Estimates, from a fitted model

For each compound: ML-estimated band gap [electron volts]; ML-estimated Debye θ [kelvin]; ML-estimated fusion temperature [K]; ML-estimated volume modulus [GPa]
Na2In2SiSe6, 2.6 176 967 23
Na3 Pr1 Sb2, 0.72 240 1247 33
BaRe2K2S9 (P-1), 1.8 182 995 20
As1 Ge1 Na1, 0.9 282 911 38
Cl3 Gd1 O12, 6.8 296 534 38
Zn0.04Cd0.96SiAg2Te4, 1.4 165 989 42
H1 Se1 Tl3, 0.9 94.4 522 24
H2 O13 Zr6, 5.1 541 2060 170
In1 Te5 Y1 Zn2, 1.2 189 1214 34
Br1 Fe6 K3 O10, 1.9 366 1434 71
HgH2C2OClN3, 3.8 199 501 18
Mn2As0.05V0.95O7P, 2.3 461 1337 100
N4CuBr6 (C2/c), 2.1 117 323 9
Cs2AgBiCl5.4I0.6, 2.6 152 795 26
Ba1 Br3 Cs1, 6.4 142 1038 18
Cs1 Sb2 Se4, 1.4 146 806 19